ML estimates for materials that may not exist (not simulated directly):

When a substitutional Sn impurity at the Bi site (Sn_Bi) in Bi2MnGeS6 (R3) (defect formation energy minimized over growth conditions) is calculated with ML-r²SCAN with HSE06 band edges (remark: further charges may be stable), the energy of formation for net charge +1 with the electron chemical potential at the VBM is -0.13 eV.

We ran ML-DFT (r2SCAN) on LaTi2Te3 (I-43d) and found that its spectral reflectance R(λ) at 633 nm is 32.9 %.

We ran ML-DFT (r2SCAN) on Ti2V2Zn2Pd5 (C2/m) and found that its cohesive energy with SOC is 4.30 eV/atom.

We ran ML-r²SCAN+rVV10 with HSE06 band edges on P6_3/mmc MoSe2(0001) with a F-43m CdSe(110) overlayer and found that its conduction band step from MoSe2 to CdSe is -0.66 eV.

We ran ML-DFT (r2SCAN) on Ho4Fe8As3PC4 (Cmcm) and found that its ħω_p (max) is 1.44 eV.

When HfSe4O6 (P6_3/mcm) is calculated with ML-r²SCAN+U, the magnetic moment per atom is 0.000 μB/atom.

When RuCr5Ir6 (P2/m) is calculated with ML-DFT (r2SCAN), the ħω_p (max) is 4.56 eV.

When Tl6SeCl4 (P4/mnc) is calculated with ML-r²SCAN+rVV10 and r²SCAN, the position of the strongest infrared absorption band is 77 cm⁻¹.

When lanthanum dihydride (I4/mmm) is calculated with ML-DFT (r2SCAN), the width of the photon-energy range with hyperbolic dispersion is 0.001 eV.

We ran ML-DFT (r2SCAN) on BaLa2RhO7 (P21/c) and found that its lower limit of lattice thermal conductivity is 0.97 W/m-K.

When ScAl2Sn2 (P4/mbm) is calculated with ML-DFT (r2SCAN), the interband part of Im ε(ω) at a photon energy of 5 eV is 6.04.

We ran ML-DFT (r2SCAN) on RaPbCO5 (Imma) and found that its conduction-band density-of-states effective mass is 0.60 m_e.

When MgZn8As2Se6 (Imm2) is calculated with ML-r²SCAN+rVV10, the conduction-band density-of-states effective mass is 0.121 m_e.

We ran ML-DFT (r2SCAN) on Eu2CuB4O10 (Cmc2_1) (300 K) and found that its lattice heat conductivity is 5.5 W/m-K.

We ran ML-DFT (r2SCAN) on Ag2Al2SeS3 (C2) and found that its Fröhlich coupling constant α for holes is 1.18.

When Sr2IrTaSe6 (C2/m) is calculated with ML-DFT (r2SCAN), the conduction-band effective mass along c is 0.50 m_e.

We ran ML-DFT (r2SCAN) on SrSc2AuIn (I4mm) and found that its free-carrier plasma energy without interband screening is 2.62 eV.

We ran ML-DFT (r2SCAN) on Ta3ReC2 (P4mm) and found that its E_coh is 7.95 eV/atom.

When Se7H6AgF3N2O2 (P-1) is calculated with ML-r²SCAN+rVV10 shifted to the HSE06 gap, the predicted absorption threshold measured from the band-gap energy is 0.100 eV.

When Zr6CoPd2 (P-62m) is calculated with ML-DFT (r2SCAN), the spectral reflectance R(λ) at 633 nm is 59.9 %.

We ran ML-DFT (r2SCAN) on Sr4SnO5 (P-3m1) and found that its mean atomic volume is 17.3 Å³/atom.

We ran ML-DFT (r2SCAN) on bismuth indate (R3c) and found that its vibrational free energy at 600 K is -96 meV/atom.

We ran ML-hybrid DFT (HSE06) on NaInF4 (Pbcn) and found that its reflectance in the transparent region below the gap is 0.0321.

When Sr5Ga6O14 (Cmc2_1) (300 K) is calculated with ML-DFT (r2SCAN), the heat-capacity-weighted anharmonic linewidth (% of frequency) is 3.21.